A fitted model's guesses for known or invented materials:

Compound  Symmetry  System  Theory  Remark  Result
crystalline Ni3Nb on amorphous ZrO2 with 4.5 O/nm² between them  -  -  ML-r2SCAN  a learned potential made the glass; this method failed a lab check  Φm,eff 4.28 eV
Cs₃Mg₂IrO₆  C2/m  -  ML-r2SCAN  -  hole effective mass mh* 6.2 m_e
BaCuAcTe₂Se  Cmcm  interstitial copper diffusion, ion charge: 1, path: the easiest  ML-HSE06 on a learned potential's paths  -  migration barrier Em 0.48 eV
Sr₂TaN₃(111)  Cmc2₁  from the bulk band edges  ML-r2SCAN  -  ionization potential (IP) 2.90 eV
Mg₃Rh₅B₂(100)  P4/mbm  -  ML-r2SCAN  -  WF 4.16 eV
amorphous Si24Sb16Se60  -  -  ML-r²SCAN+D3  a learned potential made the glass  formation energy -0.30 eV atom⁻¹
TeS₇Br₂  Pnma  -  ML-r2SCAN  -  high-frequency dielectric constant ε∞ 5.03
La₃BiO₆  Ibca  -  ML-r2SCAN  -  static dielectric constant κ 25.5
Fe (110) on a VN (110) substrate  -  -  ML-r²SCAN+rVV10  this method failed a lab check  ideal work of separation 4.06 J/m2
Sr2AcPd2  Immm  -  ML-r2SCAN  -  B0 37.2 GPa
amorphous Si49Al29Ca22 oxide  -  -  ML-r²SCAN+rVV10  a learned potential made the glass  ρ 2.65 g cm⁻³
CuMgVO₄  Cmcm  N_O  ML-HSE06  further charges may be stable  (0/1−) charge transition level above the VBM 0.91 eV
Ba₆YFe(BO₃)₆  R-3  -  ML-r²SCAN+U  without LO-TO splitting  highest optical phonon frequency at Γ 1317 cm^-1
RbMo3Te3  P63/m  (10-10) surface  ML-r²SCAN+rVV10  -  WF 2.96 eV
Cu₂AlScO₄  P-3m1  -  ML-r²SCAN+U and HSE06  -  static dielectric constant κ 10.2
Y₂In in contact with Si (001), with segregated Sb  -  -  ML-r²SCAN with HSE06 band edges  this method failed a lab check  ΦBn 0.15 eV